This document contains no calculations or measurements, only machine-learned estimates of what each named method would give. Some random noise has been added.

As for Ta(110)/B-type pentoxide-type Nb2O5(111) with 3.0e14 Zr atoms per square centimetre between film and substrate (remark: not checked against measurements), the relaxed separation energy per unit area with estimated r2SCAN comes out at 2.0 J/m².
The estimated r2SCAN result for the interfacial work of separation (both surfaces relaxed, impurity retained by the one that binds it more strongly) of the CuAu(101)/rhombohedral oxyfluoride-type YOF(0001) junction incorporating S at 11.3 atoms per nm² (remark: not checked against measurements) is 0.04 J/m².
As for Fe(110) bonded to WO3(001) (monoclinic tungsten trioxide structure) with Ti at 7.4 atoms per nm² in between (remark: not checked against measurements), the relaxed interfacial work of separation with estimated r2SCAN comes out at 2.1 J/m2.
Estimated r2SCAN+rVV10 work of adhesion (energy per area to part the interface into relaxed surfaces, leaving the impurity where the energy is lower) for the Cu(111)/B-ended CuAl2-type Mo2B(001) stack with 1.2e15 atoms/cm² of Cl between the layers (remark: this method has passed no lab check, and failed one on pairs that react): 1.8 J/m².
Entry for BiOCl(001) (matlockite structure) coated with Pt(001), with Zr impurities at 7.9e14 cm⁻² at the boundary (remark: this method failed a lab check: a work of adhesion's change between two substrates): estimated r2SCAN+rVV10 relaxed separation work (lower of the values for leaving the impurity on the film or on the substrate) = 1.4 J/m².
The entry for Ag(111) on ZrO2(001) (tetragonal zirconia structure) with 8.5 atoms/nm² of S trapped beneath the film (remark: not checked against measurements) records the estimated r2SCAN work of adhesion (energy per area to part the interface into relaxed surfaces, leaving the impurity where the energy is lower) as 0.10 J/m².
This section concerns the Au(111)/B-ended rhenium diboride-type ReB2(0001) interface with an amount of S equivalent to 0.86 ML (remark: this method has passed no lab check, and failed one on pairs that react), whose work of separation in estimated r2SCAN+rVV10 is about 0.57 J/m2.
For an interface holding a sheet density of 1.1e15 C atoms per cm² between Sn(100) and Li3PO4(110) (lithiophosphate structure) (remark: not checked against measurements), the work of separation at the estimated r2SCAN level of theory is 0.13 J/m2.
At the estimated r2SCAN+rVV10 level, the work of adhesion (energy per area to part the interface into relaxed surfaces, leaving the impurity where the energy is lower) for the Os(0001)/B-ended ScB2(0001) (aluminium diboride structure) stack with S at an areal density of 3.3 nm^-2 between the layers (remark: this method has passed no lab check, and failed one on pairs that react) is 2.0 J/m².
For an overlayer of CoAl(110) on ε-TaN-type TaN(11-20) with 6.4e14 atoms/cm² of F at the buried interface (remark: not checked against measurements), the interfacial work of separation expected from estimated r2SCAN is 0.29 J/m2.
Estimated work of adhesion (energy per area to part the interface into relaxed surfaces, leaving the impurity where the energy is lower) for Cu(111) on Ga2O3(010) (β-gallia structure) with 8.0 S atoms per square nanometre where the two meet (remark: not checked against measurements) (estimated r2SCAN): 0.1 J/m².
The entry for Au(001) on MoO2(010) (tugarinovite structure) with 4.3e14 atoms/cm² of Si where the two meet (remark: this method has passed no lab check, and failed one on pairs that react) records the estimated r2SCAN+rVV10 relaxed work of adhesion as about 1.1 J/m2.
